# Properties predicted by machine learning for known or invented materials

Y2NiCoO6 (P21/c, monoclinic) was studied in ML-r2SCAN+U, where its predicted band gap equals 0.74 eV. Ni3P(110)/Ta(110) was studied in ML-r2SCAN+rVV10 (remark: this method failed a lab check), where its work of separation equals 4.28 J/m². Ca4RbO7 (C2/m, monoclinic) was studied in ML-HSE, where its predicted band gap equals 3.52 eV. Within ML-RPBE, the (112) surface plane of Mg2TeSe (P-4m2, tetragonal) is found to have an adsorption energy of H by RPBE of 1.71 eV. crystalline Hf3WC4/HfO2 was studied in ML-r²SCAN (remark: a learned potential made the glass), where its unrelaxed work of separation equals 2.05 J/m². A neutral O vacancy in La4CuAl3O12 (P21/c, monoclinic) (under oxygen-rich conditions) was studied in ML-r²SCAN, where its formation energy equals 1.90 eV. Within ML-r2SCAN+rVV10 with HSE06 band edges, CoB(210)/ZnCl2(010) (remark: this method failed a lab check) is found to have an electron barrier of 2.28 eV. Within an ML model of the study of a defect (r2SCAN, against HSE06's band edges), Si substituting for Ga in Ag2Ga2SeS3 (C2, monoclinic) (remark: further charges may be stable) is found to have a defect's formation energy in mid-gap, under the growth that favours it of 0.41 eV. amorphous Sb41Te59 (at.%) was studied in an ML model of a learned potential, where its density equals 6.04 g/cm³. Within ML-r²SCAN, Cd4Te3Se (I-42m, tetragonal) (temperature: 300 K) is found to have an isotopically pure lattice thermal conductivity of 4.0 W/(m K). Within ML-r²SCAN, Ta5N8F (C2/m, monoclinic) is found to have a shear modulus of 69 GPa. Within ML-r²SCAN, amorphous Y44Zr34Ti22 (at.%) (remark: a learned potential made the glass) is found to have a density of 5.14 g/cm³. the Zr0.4Hf0.6O2/GaSb insulator-semiconductor interface was studied in ML-r2SCAN with hybrid band edges (remark: a learned potential made the glass; this method failed a lab check), where its electron barrier equals 2.05 eV. amorphous (Al2O3)0.681(WO3)0.319 was studied in ML-r2SCAN+rVV10 (remark: a learned potential made the glass), where its Young's modulus equals 117 GPa. Within ML-DD-RSH-CAM, Er2Ge4CN6 (P21, monoclinic) (remark: 4f levels left out) is found to have a predicted band gap of 4.28 eV. Within ML-r²SCAN, Ba3Ca2Ni8Sn9 (Cmcm) is found to have a predicted band gap of 0.00 eV. Within ML-r²SCAN, Ir2PdGe (P4/mmm) is found to have a plasma frequency of 5.17 eV. the LaGe/ZnO(10-10) interface was studied in ML-r2SCAN with HSE06 band edges (remark: this method failed a lab check), where its electron barrier equals -0.35 eV. Within ML-r2SCAN+rVV10, amorphous (ZnO)0.734(P2O5)0.139(Al2O3)0.127 (remark: a learned potential made the glass) is found to have a density of 4.15 g/cm³. Within ML-r²SCAN, LaHgCd2 (Cmcm, orthorhombic) is found to have a formation energy of -0.43 eV/atom. Pbcn Mo2C(101) on Fm-3m Cs2ZrCl6(111) was studied in ML-r2SCAN+rVV10 with HSE06 band edges (remark: this method failed a lab check), where its electron barrier equals 0.52 eV. Within ML-r²SCAN, amorphous As9Sb16Se75 (at.%) (remark: a learned potential made the glass) is found to have a static dielectric constant of 15.8. Within ML-r²SCAN, Y solute in Ag at 750 K is found to have a free energy of segregation to grain boundaries of -0.38 eV. Ga substituting for Ti in TiO2 (P21/c, monoclinic) was studied in ML-HSE (remark: further charges may be stable), where its transition level above valence band (+1/0) equals 0.36 eV. RbAuPuSe3 (Cmcm, orthorhombic) was studied in ML-r2SCAN+rVV10, where its hole mass equals 1.49 m_e. The (110) surface plane of Rb3Li2Sn9 (Immm, orthorhombic) was studied in ML-r²SCAN, where its work function equals 3.06 eV. Within ML-r²SCAN, a dilute Cu dopant in W (Pm-3n, cubic) is found to have a heat of solution from its element of 1.23 eV. Within ML-HSE, Tl2ReCl6 (Fm-3m, cubic) is found to have a predicted band gap of 2.72 eV. the Zr3Cu4Si2/AlGaN2(0001) interface was studied in ML-r2SCAN with HSE06 band edges (remark: this method failed a lab check), where its electron barrier equals 1.13 eV. Within ML-r2SCAN and HSE06, LiCuGaF6 (R3, rhombohedral) is found to have a static dielectric constant of 6.8. Within ML-r2SCAN with HSE06 band edges, a native Al interstitial in GaAlO3 (R32, rhombohedral) (under the most favorable growth conditions for the defect) (remark: further charges may be stable) is found to have a formation energy with Fermi level in mid gap of 2.66 eV. MgCu5Mo (I4/mmm, tetragonal) was studied in ML-r2SCAN, from the Fermi surface, where its mean plasma frequency equals 4.78 eV.